# Neural-network predictions for possibly hypothetical materials (not calculations)

With ML-r2SCAN, we obtain for InSiTe₃ (100) (P1̄, triclinic) an IP of 5.43 eV.